However they are worded, all statements below give machine-learned estimates of the named method's results, not calculations or measurements. Some random noise has been added.

Property: binding energy (neutral pair relative to its separate neutral parts, positive if bound); system: a pair of adjacent defects in polar orthorhombic HfO2 comprising a vacant O site and Pd at a site normally held by Hf; ML-predicted HSE06 value: 4.55 eV.
According to ML-predicted r2SCAN, the interfacial work of separation for an interface holding an amount of S equivalent to 0.83 ML between CuPd(110) and Sr-ended cubic perovskite-type SrVO3(001) (remark: not checked against measurements) equals 0.7 J/m2.
In the case of a single Hf interstitial at an interface site in the PtGe2/Si(001) stack (remark: an idealized interface), the interface segregation energy from ML-predicted r2SCAN is about -2.8 eV.
When a pair of adjacent defects in SiGe comprising the Se-on-Ge substitution and substitutional La on the Si site is treated with ML-predicted HSE06, the defect-pair binding energy (all species neutral, positive for attraction) is 3.0 eV.
If ML-predicted HSE06 is used for an extra F atom on the monolayer paired with the Ta adatom at nearest-neighbour distance in monolayer WSe2, the resulting binding energy (cost of moving the two defects far apart, all species neutral) is about 3.42 eV.
For reference, the ML-predicted HSE06 defect binding energy (pair and separate parts all uncharged, positive means bound) for the first-neighbour pair formed by Ta at an interstitial site and Li on the In sublattice in InGaAs2 is 1.8 eV.
Density functional theory with ML-predicted r2SCAN puts the work of separation for an interface holding 4.1 Ti atoms per square nanometre between Co(0001) and baddeleyite-type HfO2(111) (remark: not checked against measurements) at about 1.0 J/m².
System: an interstitial Mo atom at the plane of contact between amorphous Dy0.9Si0.1O1.55 and SiGe(001) (remark: an idealized interface; a learned potential made the glass); functional: ML-predicted r2SCAN; segregation energy (minimum dopant energy over interface sites minus its energy within the semiconductor): -3.18 eV.
As for the RuAl(110)/fluorite-type CaF2(110) interface with 6.0e14 B atoms per square centimetre (remark: this method failed a lab check: a work of adhesion's change between two substrates), the separation energy per unit area (after relaxation, impurity kept on the side that minimizes the energy) with ML-predicted r2SCAN+rVV10 comes out at about 1.0 J/m².
Property: relaxed adhesion energy (work per area to split the interface, minimized over which surface keeps the impurity); system: an interface holding Ti at a coverage of 0.80 ML between CuAu(101) and TiSi2(010) (C49 structure) (remark: this method has passed no lab check, and failed one on pairs that react); ML-predicted r2SCAN+rVV10 value: 3.8 J/m².
If ML-predicted r2SCAN+rVV10 is used for the Bi(0001)/CoSi2(110) (fluorite structure) junction incorporating 9.2 atoms/nm² of N (remark: this method has passed no lab check, and failed one on pairs that react), the resulting interfacial work of separation is 0.94 J/m2.
According to ML-predicted r2SCAN+rVV10, the film-substrate work of separation (including relaxation, with the impurity remaining on the surface where it is more stable) for Co(0001) on Al-ended V2AlC(0001) (211 MAX structure) with C at a coverage of 0.56 ML trapped beneath the film (remark: this method has passed no lab check, and failed one on pairs that react) equals 2.7 J/m2.
In the case of Au at a site normally held by Y and substitutional Ga on the Y site in adjacent positions in the Y2O3 (Ia-3) lattice, the pair binding energy (neutral charge states, negative if unbound) from ML-predicted HSE06 is 0.9 eV.
System: the Ag(111)-on-baddeleyite-type ZrO2(111) interface carrying Si at an areal density of 4.0 nm^-2 (remark: not checked against measurements); functional: ML-predicted r2SCAN; impurity-modified work of separation: 0.6 J/m².
In this work, the pair dissociation energy (energy needed to split the neutral pair into isolated neutral defects) for a pair of adjacent defects in germanium comprising Zr on a host lattice site and vanadium on the Ge sublattice at the ML-predicted HSE06 level is 1.5 eV.
This section concerns a single P atom replacing Cu next to a single S atom replacing O in Cu2O (Pn-3m), whose binding energy (separated minus paired, all defects neutral) in ML-predicted HSE06 is 0.6 eV.
